# Output of a DFT surrogate for known or invented materials (not simulated directly)

MgNb2O4 in Pmma, (211) surface / ML-r2SCAN / ΔE_ads(OH) at the r²SCAN level: -2.10 eV
KTa0.25Sb0.75O3/KTaO3 interface (substrate: SrHfO3(001)) / an ML model of a dielectric-dependent hybrid with spin–orbit coupling (remark: this method failed a lab check) / CBM of KTaO3 relative to KTa0.25Sb0.75O3: 1.29 eV
amorphous Hf11Se27Te62 / ML-r2SCAN with HSE06's shift (remark: a learned potential made the glass; this method failed a lab check) / predicted E_Tauc: 0.75 eV
lithium cobalt oxide (LiCo3O6) in #8 / ML-r2SCAN / bulk modulus: 102 GPa
Hg6H4PdBr4NCl3 in P-1 / ML-HSE06 / predicted band gap: 2.63 eV
intermetallic ScLaFe4(11-23) slab in #187 / ML-r2SCAN / γ_surf: 1.48 J m-2
film of ScNi2 on c-BN(110) / ML-r2SCAN / specific interfacial energy: 3.14 J m-2
intermetallic Er15Mn3CdPt7 in #140 / ML-r2SCAN / Drude plasma energy ħΩ_p: 1.56 eV
Ag2BeSiSe4 in #121 / ML-r2SCAN / hole effective mass mp*: 0.78 m_0
ML SnSe supported on NbSe2 / ML-r2SCAN+rVV10 with HSE06 band edges (remark: this method failed a lab check) / n-type barrier height: 1.55 eV
amorphous WO3–HfO2 (84 mol% WO3, 16 mol% HfO2) / ML-r2SCAN+rVV10 (remark: a learned potential made the glass) / mass density: 5.71 g/cm³
sodium calcium fluoride (Na4Ca3F10) in #139, (111) slab / ML-r2SCAN / γ_surf: 0.46 J m-2
barium iron tantalum oxide (Ba2FeTaO6) in #10, interchange of one Fe atom and one Ta atom, charge: 0 / ML-r2SCAN / energy required to interchange two atoms on nearby lattice sites: 1.11 eV
C4H2Li2O4 in #14 / ML-r2SCAN+rVV10 / electron band mass: 4.5 m_0
a-Al2O3 with a Cr3Ta overlayer / ML-r2SCAN (remark: a learned potential made the glass; this method failed a lab check) / EWF: 3.98 eV
film of HfNi2Ga on 3C-SiC(110) / ML-r2SCAN with HSE06 band edges (remark: this method failed a lab check) / n-type barrier height: 0.67 eV
intermetallic Ca12PdRh7 in #38 / ML-r2SCAN / bulk modulus: 48.5 GPa
Pt3Sn(111) on top of C-terminated WC(0001) / ML-r2SCAN+rVV10 (remark: this method failed a lab check) / work of separation: 3.85 J m-2
ZnGeAsP in Cc, Li on Zn's site / ML-r2SCAN with HSE06 band edges (remark: further charges may be stable) / acceptor ionization energy (0/-1): 0.01 eV
rubidium zinc telluride (Rb4ZnTe5) in #15, neutral V(Te), Te-rich / ML-r2SCAN+rVV10 / formation energy: 0.62 eV
lead titanium oxide (Pb2Ti3O8) in #12, H(i) / ML-HSE06 (remark: further charges may be stable) / acceptor ionization energy (0/-1): 2.72 eV
Zn2Cd2Ga2As2SeS3 in #2, V(As), in the growth that favours it most / ML-r2SCAN+rVV10 with HSE06 band edges (remark: further charges may be stable) / ΔHf (EF = E_VBM + Eg/2): 2.14 eV
InAs/Hg0.0625Cd0.9375Se0.875Te0.125 interface (substrate: Cd0.6875Mg0.3125Se(001)) / ML-HSE06 with spin–orbit coupling (remark: this method failed a lab check) / CBM of Hg0.0625Cd0.9375Se0.875Te0.125 relative to InAs: 0.24 eV
amorphous Ge23Te40Se37 (at.%) / ML-r2SCAN+rVV10 (remark: a learned potential made the glass) / energy of formation: -0.05 eV per atom